{"formula": "Sb3AsS4Br4", "sg": "P1", "case": "As vacancy", "xc": "ML-r²SCAN+rVV10 with HSE06 band edges", "remark": "further charges may be stable", "(0/-) acceptor level above the valence band [eV]": 1.01}
{"formula": "In₂Se₂Po", "sg": "I4₁md, #109", "case": "Se vacancy", "xc": "ML-r²SCAN+rVV10 with HSE06 band edges", "remark": "further charges may be stable", "(0/-) acceptor level above the valence band [eV]": 1.48}
{"formula": "CuBS2", "sg": "I-42d", "case": "Ni on Cu's site", "xc": "ML-r²SCAN with HSE06 band edges", "remark": "further charges may be stable", "(0/-) acceptor level above the valence band [eV]": 2.25}
{"formula": "YSb₃S₆", "sg": "P2₁/m, #11", "case": "Y vacancy", "xc": "ML-r²SCAN with HSE06 band edges", "remark": "further charges may be stable", "(0/-) acceptor level above the valence band [eV]": 0.17}
{"formula": "AlSO₅H", "sg": "C2/c, #15", "case": "Mg substitutional on S", "xc": "ML-DD-RSH-CAM", "remark": "further charges may be stable", "(0/-) acceptor level above the valence band [eV]": 3.90}
{"formula": "SO", "sg": "P2₁, #4", "case": "O vacancy", "xc": "ML-hybrid DFT (HSE06)", "remark": "further charges may be stable", "(0/-) acceptor level above the valence band [eV]": 2.49}
{"formula": "Sb₂S₃", "sg": "P2₁/c, #14", "case": "Cl substitutional on S", "xc": "ML-hybrid DFT (HSE06)", "remark": "further charges may be stable", "(0/-) acceptor level above the valence band [eV]": 1.91}
{"formula": "GaAsS₃", "sg": "Pnma, #62", "case": "As on the S site", "xc": "ML-r²SCAN+rVV10 with HSE06 band edges", "remark": "further charges may be stable", "(0/-) acceptor level above the valence band [eV]": 1.05}
{"formula": "Pb₂SO₄F₂", "sg": "C2/c, #15", "case": "N substitutional on O", "xc": "ML-hybrid DFT (HSE06)", "remark": "further charges may be stable", "(0/-) acceptor level above the valence band [eV]": 1.30}
{"formula": "Ca₄Sb₂O", "sg": "I4/mmm, #139", "case": "Li substitutional on Ca", "xc": "ML-r²SCAN+rVV10 with HSE06 band edges", "remark": "further charges may be stable", "(0/-) acceptor level above the valence band [eV]": 0.00}
{"formula": "BaS₂", "sg": "C2/c, #15", "case": "As substitutional on S", "xc": "ML-hybrid DFT (HSE06)", "remark": "further charges may be stable", "(0/-) acceptor level above the valence band [eV]": 1.56}
{"formula": "RhGeTe₃", "sg": "R3̄, #148", "case": "H interstitial", "xc": "ML-r²SCAN+rVV10 with HSE06 band edges", "remark": "further charges may be stable", "(0/-) acceptor level above the valence band [eV]": 0.33}
{"formula": "InTeSe", "sg": "P2₁/c, #14", "case": "Zn substitutional on In", "xc": "ML-r²SCAN+rVV10 with HSE06 band edges", "remark": "further charges may be stable", "(0/-) acceptor level above the valence band [eV]": 0.05}
{"formula": "ordered MgSiAs₁.₅P₀.₅", "sg": "C2, #5", "case": "As vacancy", "xc": "ML-hybrid DFT (HSE06)", "remark": "further charges may be stable", "(0/-) acceptor level above the valence band [eV]": 1.04}
{"formula": "SnCdCu₂TeSe₃", "sg": "Cm, #8", "case": "Sb substitutional on Te", "xc": "ML-hybrid DFT (HSE06)", "remark": "further charges may be stable", "(0/-) acceptor level above the valence band [eV]": 0.33}
{"formula": "HfBaSi₃O₉", "sg": "P6̄c2, #188", "case": "N substitutional on O", "xc": "ML-hybrid DFT (HSE06)", "remark": "further charges may be stable", "(0/-) acceptor level above the valence band [eV]": 2.49}